Estimates for ideal, clean interfaces

[ML-estimated r²SCAN+rVV10] R-3m Ge4As2Te7(0001) with a P4/nmm ZrS(001) overlayer (remark: this method failed a lab check: work of separation): work of separation W_sep = 0.52 J m⁻²
[ML-estimated r²SCAN+rVV10] P63/mmc WB2(0001) on Cmcm Zr3AlN(001): work of separation W_sep = 4.07 J m⁻²
[ML-estimated r²SCAN+rVV10] F-43m BeS(110) with a P-421m AgYTe2(100) overlayer: work of separation W_sep = 0.54 J m⁻²
[ML-estimated r²SCAN+rVV10] Al3Sc(111) on Al-ended Ti2AlN(0001) (211 MAX structure) (remark: this method has passed no lab check, and failed one on pairs that react): work of separation W_sep = 2.4 J m⁻²
[ML-estimated r²SCAN+rVV10] Fm-3m AgBr(100) on F-43m CdS(100): work of separation W_sep = 0.82 J m⁻²
[ML-estimated r²SCAN+rVV10] Pm-3m HoTl(100) with an I-4 Zr3Te(100) overlayer: work of separation W_sep = 2.65 J m⁻²
[ML-estimated r²SCAN+rVV10] Fm-3m CoSi2(110) with a Cmcm TiSi2(021) overlayer: work of separation W_sep = 3.06 J m⁻²
[ML-estimated r²SCAN+rVV10] P6322 Ni3N(10-11) with a P4/mmm FePt(100) overlayer: work of separation W_sep = 4.22 J m⁻²
[ML-estimated r²SCAN+rVV10] F-43m AgI(110) with a Pm-3m TmTl(100) overlayer (remark: this method failed a lab check: work of separation): work of separation W_sep = 1.82 J m⁻²
[ML-estimated r²SCAN+rVV10] Amm2 BaTiO3(010) with a Cmcm ScSi(010) overlayer (remark: this method failed a lab check: work of separation): work of separation W_sep = 1.49 J m⁻²
[ML-estimated r²SCAN+rVV10] I4/mmm Sr4As2O(101) with a P3121 AlPO4(0001) overlayer: work of separation W_sep = 2 J m⁻²
[ML-estimated r²SCAN+rVV10] P4/mmm MnGa(001) with a P-6m2 TaN(10-10) overlayer: work of separation W_sep = 3.02 J m⁻²
[ML-estimated r²SCAN+rVV10] Fd-3m TiW(110) [bcc (110)] on P63/mmc Sm(0001): work of separation W_sep = 3.01 J m⁻²
[ML-estimated r²SCAN+rVV10] P63/mmc Tm(10-10) with a Pmmn Cu3Al(100) overlayer: work of separation W_sep = 2.92 J m⁻²
[ML-estimated r²SCAN+rVV10] Pm-3m AuZn(110) with a Fm-3m Cu(111) overlayer: work of separation W_sep = 2.96 J m⁻²
[ML-estimated r²SCAN+rVV10] Cmcm VB(010) on P63/mmc Hf(10-11): work of separation W_sep = 5.23 J m⁻²